Estimates from a network trained on simulations (not calculations)

ML-r²SCAN gives Nb3TiGa2 in Cmcm a ρ·λ of 17.7 ×10⁻¹⁶ Ω m².